Machine-learning estimates, not calculations

surrogate r2SCAN+rVV10 gives a ThIr<sub>5</sub>(10-10) [P6/mmm]/Li<sub>3</sub>P(0001) [P6<sub>3</sub>/mmc] stack (remark: this method failed a lab check: work of separation) a work per unit area to separate the interface into two free surfaces of 1.75 J m-2. surrogate r2SCAN+rVV10 gives a MoS<sub>2</sub>(0001) [P6<sub>3</sub>/mmc]/SrGa<sub>4</sub>O<sub>7</sub>(001) [C2/c] stack a work per unit area to separate the interface into two free surfaces of 0.3 J m-2. surrogate r2SCAN+rVV10 predicts that a BeO(10-10) [P6<sub>3</sub>mc]/LiF(100) [Fm-3m] stack has a work per unit area to separate the interface into two free surfaces of 0.76 J m-2. surrogate r2SCAN+rVV10 predicts that a CoAl(100) [Pm-3m]/GeSe(001) [Pnma] stack (remark: this method failed a lab check: work of separation) has a work per unit area to separate the interface into two free surfaces of 3.27 J m-2. surrogate r2SCAN+rVV10 gives a PdSb<sub>2</sub>(100) [Pa-3]/Si(110) [Fd-3m] stack (remark: this method failed a lab check: work of separation) a work per unit area to separate the interface into two free surfaces of 1.85 J m-2. surrogate r2SCAN+rVV10 predicts that Sn(100) on scheelite-structured PbWO<sub>4</sub>(001) (remark: this method failed a lab check: a work of adhesion's change between two substrates) has a reversible work per unit area to separate the interface into two free surfaces of 0.39 J m-2. surrogate r2SCAN+rVV10 gives Cmc21 MoP2(111) on R-3m Bi(0001) a work per unit area to separate the interface into two free surfaces of 0.79 J m-2. surrogate r2SCAN+rVV10 gives a Cu(100) [Fm-3m]/PtCoO<sub>2</sub>(11-20) [R-3m] stack a work per unit area to separate the interface into two free surfaces of 2.35 J m-2. surrogate r2SCAN+rVV10 predicts that a BaAg<sub>2</sub>(011) [Imma]/NaScO<sub>2</sub>(0001) [R-3m] stack (remark: this method failed a lab check: work of separation) has a work per unit area to separate the interface into two free surfaces of 1.01 J m-2. surrogate r2SCAN+rVV10 gives a Be(0001) [P6<sub>3</sub>/mmc]/Rh(111) [Fm-3m] stack a work per unit area to separate the interface into two free surfaces of 5.13 J m-2. surrogate r2SCAN+rVV10 gives a ThNi<sub>2</sub>(0001) [P6/mmm]/PbS(100) [Fm-3m] stack (remark: this method failed a lab check: work of separation) a work per unit area to separate the interface into two free surfaces of 2.1 J m-2. surrogate r2SCAN+rVV10 gives a Ni<sub>3</sub>Sn<sub>4</sub>(001) [C2/m]/ThRh<sub>3</sub>(110) [Pm-3m] stack a work per unit area to separate the interface into two free surfaces of 3.51 J m-2. surrogate r2SCAN+rVV10 predicts that P63/mmc Os(10-10) on P21/c Pb2O3(10-1) (remark: this method failed a lab check: work of separation) has a work per unit area to separate the interface into two free surfaces of 3 J m-2. surrogate r2SCAN+rVV10 gives an AlGaAs<sub>2</sub>(100) [P-4m2] [zincblende (110)]/SrZnF<sub>4</sub>(001) [I4<sub>1</sub>/a] stack a work per unit area to separate the interface into two free surfaces of 1.21 J m-2. surrogate r2SCAN+rVV10 gives a Ni<sub>3</sub>Sn<sub>4</sub>(20-1) [C2/m]/Pt<sub>2</sub>Te<sub>3</sub>(0001) [R-3m] stack a work per unit area to separate the interface into two free surfaces of 0.96 J m-2. surrogate r2SCAN+rVV10 gives a Bi<sub>2</sub>Ir<sub>2</sub>O<sub>7</sub>(111) [Fd-3m]/TiAl<sub>3</sub>(101) [I4/mmm] stack a work per unit area to separate the interface into two free surfaces of 3.67 J m-2. surrogate r2SCAN+rVV10 predicts that P63/mcm Y5Si3(0001) on Fddd RuGa2(001) (remark: this method failed a lab check: work of separation) has a work per unit area to separate the interface into two free surfaces of 2.61 J m-2. surrogate r2SCAN+rVV10 predicts that Fm-3m Pt(111) on I4/mmm Y2BiO2(101) has a work per unit area to separate the interface into two free surfaces of 2.18 J m-2. surrogate r2SCAN+rVV10 gives a LuPd(110) [Pm-3m]/ZrTe(11-20) [P-6m2] stack a work per unit area to separate the interface into two free surfaces of 1.81 J m-2. surrogate r2SCAN+rVV10 predicts that a LaS(100) [Fm-3m]/YB<sub>2</sub>(11-20) [P6/mmm] stack has a work per unit area to separate the interface into two free surfaces of 1.52 J m-2. surrogate r2SCAN+rVV10 gives Fm-3m MgSe(100) on P-3m1 Pr2O2S(01-11) a work per unit area to separate the interface into two free surfaces of 0.92 J m-2. surrogate r2SCAN+rVV10 predicts that a HfO<sub>2</sub>(100) [P4<sub>2</sub>/nmc]/BaSb<sub>2</sub>O<sub>6</sub>(10-12) [P-31m] stack has a work per unit area to separate the interface into two free surfaces of 2.06 J m-2. surrogate r2SCAN+rVV10 predicts that a K<sub>2</sub>SnCl<sub>6</sub>(110) [Fm-3m]/VFeSb(110) [F-43m] stack has a work per unit area to separate the interface into two free surfaces of 1.55 J m-2. surrogate r2SCAN+rVV10 gives a TiRu(111) [Pm-3m]/ScB<sub>12</sub>(100) [Fm-3m] stack a work per unit area to separate the interface into two free surfaces of 4.75 J m-2.